Within ML-r2SCAN+rVV10 with HSE06 band edges, the N_Te defect in AgAl2CuTe4 (space group I-42m) (in the growth that favours it most) (remark: further charges may be stable) is found to have a defect formation energy at mid-gap of 2.6 eV.
MgMnO6Sc2 (space group R-3) was studied in ML-DFT (r2SCAN), where its predicted bandgap equals 2.9 eV.
Within ML-DFT (r2SCAN), AgAuCuGa4Rh (space group P3m1) is found to have an intraband plasma frequency of 6.1 eV.
crystalline vanadium carbide on top of a-ZrO2 was studied in ML-DFT (r2SCAN) (remark: a learned potential made the glass), where its ideal work of separation with unrelaxed surfaces equals 1.3 J m⁻².
Ga3N5 (space group Pbam) was studied in ML-DFT (r2SCAN) (remark: without LO-TO splitting), where its highest Γ-point phonon frequency equals 1634 cm^-1.
Within ML-r2SCAN+rVV10, melt-quenched amorphous silicon-oxygen (95 at.% Si and 5 at.% O, mass density 2.470 g cm⁻³) (remark: a learned potential made the glass) is found to have an energy of formation of 0.1 eV per atom.
Within ML-DFT (r2SCAN), crystalline Ni3Ti on top of a-ZrO2 (remark: a learned potential made the glass; this method failed a lab check) is found to have a Φm,eff of 4.0 eV.
Within ML-DFT (r2SCAN), I-doped Ag at 400 K is found to have a GB segregation free energy of -0.7 eV.